However they are worded, all statements below give machine-learned estimates of the named method's results, not calculations or measurements. Some random noise has been added.

With exchange and correlation described by estimated r2SCAN, the relaxed separation energy per unit area for rutile-type GeO2(110) covered first with 0.12 ML of S and then with CuPd(110) (remark: not checked against measurements) is about 0.6 J/m2.
In this work, the pair binding energy (neutral charge states, negative if unbound) for the nearest-neighbour pair of an extra Ru atom between lattice sites and the Br_Ge substitutional defect in SiGe at the estimated HSE06 level is 1.97 eV.
As for Mo-ended cubic perovskite-type SrMoO3(001) covered first with 0.44 ML of F and then with Mo(110) (remark: this method has passed no lab check, and failed one on pairs that react), the interfacial work of separation with estimated r2SCAN+rVV10 comes out at about 1.26 J/m².
For the C3V cluster in germanium after capturing the F_i defect (remark: all defects neutral), we find the estimated HSE06 binding energy of the added interstitial to be 2.7 eV.
The estimated HSE06 prediction for the pairing energy (isolated neutral defects minus neutral pair, positive if bound) of substitutional In on the Ge site directly beside the Mg-on-Ge substitution in germanium is about 0.4 eV.
